# Properties predicted by machine learning (not first-principles results)

1. PbZr0.75Sn0.25O3/Ba0.5Pb0.5SnO3 on KTaO3(001): an ML model of a dielectric-dependent hybrid with spin–orbit coupling (remark: this method failed a lab check) hole barrier from the first layer into the second 0.6 eV
2. ruthenium containing dissolved gallium at 750 kelvin: ML-DFT-r2SCAN free energy of segregation to grain boundaries -0.5 eV
3. HoTl (110) (Pm-3m)/AlAs (110) (F-43m), fit 2: ML-r2SCAN+rVV10 with HSE06 band edges (remark: this method failed a lab check; 4f levels left out) electron barrier 0.6 eV
4. FeMgGa₂S₄ in I-4, #82, Ga vacancy: ML-DFT-HSE06 (remark: further charges may be stable) transition level above valence band (0/-1) 0.8 eV
5. Ti₂NiRuSb₂ in C2/m, #12: ML-DFT-r2SCAN electron effective mass 1.5 m_e
6. BaSnTeSe in P4/nmm, #129: ML-G0W0 with spin-orbit coupling predicted band gap 0.9 eV
7. Ir5Se4 in P21/c, (001) surface: ML-DFT-r2SCAN adsorption energy of O by r2SCAN 1.6 eV
8. Ti4CuInN2 in P-6m2: ML-DFT-r2SCAN plasma frequency 2.9 eV
9. Mn₃Zn₆As₂PO₁₈ in P-1, #2: ML-r2SCAN+U hole mass 9 m_e
10. Mg₅O₄(AsO₄)₂ in C2, #5, neutral As vacancy, As-rich: ML-r2SCAN+U formation energy 8.5 eV
11. Rh₄Au₃Ag₁₀ in Cmmm, #65: ML-DFT-r2SCAN formation energy 0.1 eV/atom
12. NiAl (110) on a B₂O₃ (01−11) substrate: ML-r2SCAN+rVV10 (remark: this method failed a lab check) work of separation 0.3 J/m²
13. WRu₂Ir(001) in Cmcm, #63: ML-DFT-r2SCAN work function 4.9 eV
14. Ni(001) on Nb-ended NbB2(0001) (aluminium diboride structure): ML-r2SCAN+rVV10 (remark: this method failed a lab check) work of separation 5.6 J/m²
15. NbV₈GaNi₂ in P6₃/mmc, #194: ML-DFT-r2SCAN predicted band gap 0.0 eV
16. MnTe2O5 in Cccm: ML-r2SCAN+U formation energy -1.4 eV/atom